Estimates, from a fitted model

For each compound: ML-estimated fundamental gap [electronvolts]; ML-estimated hardness [GPa]
Na₁.₉₂Ag₀.₀₈MoO₄ is 3.78 2.95
Pb₀.₆Ba₀.₄Se is 1.23 0.97
(SeH₄)₂BaBr₆ is 4.46 0.56
Ba2Cu2GeSe5 is 1.65 2.41
Sr3Te4.7Se0.3Ge is 0.96 1.86
Ir₀.₀₈Os₀.₉₂S₂ is 1.84 14.5
P-62c Ga2Ag2Bi2Cl8O3 is 2.78 1.30
BeSiP₂ is 2.02 12.7
AsS0.9O0.1 is 2.25 0.87
Rb₂AgIBr₂ is 3.35 0.321
CdSr₄Se₄O is 2.68 2.18
LaAsS is 0.86 3.37
BiOCl₀.₃₆Br₀.₆₄ is 2.82 1.21
Tl0.35Rb0.65SnI3 is 1.82 0.486
Rb₀.₈Cs₀.₂LuS₂ is 3.90 2.24
CrZn₂SnAs₄ is 0.56 3.86
Zn₄B₅.₄La₀.₆O₁₃ is 5.11 10.5
V₃Fe₄O₄ is 0.30 8.3
cubic Ca₂MgMoO₆ (Fm3̄m) is 2.70 9.2
BaCa2Sb2 is 1.74 1.98
PtSeO₄ is 2.41 6.0
Pr₃Sc₃ReAgO₁₃ is 2.16 8.7
La2CdIrO6 is 0.76 8.1
FeSb₀.₁₅Lu₁.₈₅S₄ is 1.47 3.48